Learned estimates of DFT results:

Compound, Symmetry, Functional, Result
Ag₂MgO₈U₂, P1̄, ML-hybrid DFT (HSE06), high-frequency dielectric constant ε_∞ 4.34
Ca₂CuF₆, Cmce, ML-hybrid DFT (HSE06), high-frequency dielectric constant ε_∞ 2.20
Fe₃Na₅O₁₀Sb₂, P1, "ML-HSE06, on the structure from r2SCAN+U", high-frequency dielectric constant ε_∞ 3.97
Cs₅F₁₈K₃P₂, P1, ML-hybrid DFT (HSE06), high-frequency dielectric constant ε_∞ 1.96
BaCu₂S₃Sr, P2₁/m, ML-hybrid DFT (HSE06), high-frequency dielectric constant ε_∞ 5.62
BaLa₄O₁₅Sn₄, P3c1, ML-hybrid DFT (HSE06), high-frequency dielectric constant ε_∞ 4.09
Ca₂In₂O₂Se₃, C2/m, ML-DFT (r2SCAN), clamped-ion permittivity ε_∞ computed with the r2SCAN functional 6.05
LiRbTe, P3̄c1, ML-hybrid DFT (HSE06), high-frequency dielectric constant ε_∞ 4.08
Ag₃Cl₇Hf, Cm, ML-hybrid DFT (HSE06), high-frequency dielectric constant ε_∞ 3.45
AgNO₅V, P1̄, ML-r2SCAN+U and HSE06, high-frequency dielectric constant ε_∞ 4.59
Rb2SeCl4, I4/mmm, ML-DFT (r2SCAN), high-frequency dielectric constant ε_∞ 2.89
PbSb₂Te₄, R3̄m, ML-DFT (r2SCAN), high-frequency dielectric constant ε_∞ 29.8
CuNiV2O7, C2, ML-r2SCAN+U and HSE06, high-frequency dielectric constant ε_∞ 4.32
ZnIn2Te4, I-42m, ML-DFT (r2SCAN), clamped-ion permittivity ε_∞ computed with the r2SCAN functional 8.7
Cd₃In₇Mg₂Se₃₃Sn₁₄Tl₇, P2₁2₁2₁, ML-DFT (r2SCAN), high-frequency dielectric constant ε_∞ 10.2
Cr₃O₁₆Sb₅, C2/c, ML-r2SCAN+U and HSE06, high-frequency dielectric constant ε_∞ 4.47
CaS₆Sn₅, C2/m, ML-hybrid DFT (HSE06), high-frequency dielectric constant ε_∞ 15.4
CGe₄N₆Y₂, P2₁/c, ML-DFT (r2SCAN), high-frequency dielectric constant ε_∞ 5.87
Cs2Ba2Be3Te6, Cm, ML-r2SCAN and r2SCAN+rVV10, high-frequency dielectric constant ε_∞ 5.08
Ca2LaNbO6, Pc, ML-r2SCANh, high-frequency dielectric constant ε_∞ 4.07
O₇Rb₂SrTa₂, I4/mmm, ML-hybrid DFT (HSE06), high-frequency dielectric constant ε_∞ 3.69
Fr2KRhF6, Fm-3m, ML-DFT (r2SCAN), high-frequency dielectric constant ε_∞ 2.53
AgBa₂NbO₆, C2/m, ML-r2SCAN and HSE06, high-frequency dielectric constant ε_∞ 5.98
Al₂O₁₂Sr₃Ti₃, P1, ML-r2SCANh, high-frequency dielectric constant ε_∞ 4.07